β-Al1.5In0.5O3/β-In0.25Ga1.75O3 on β-Al0.25Ga1.75O3(001) by an ML model of a dielectric-dependent hybrid + SOC (remark: this method failed a lab check) → barrier height for holes going from the first layer to the second layer -0.27 eV
Cd$_3$PCl$_3$ [Pnma] by ML-r²SCAN+rVV10 → hole eff. mass 1.92 m_0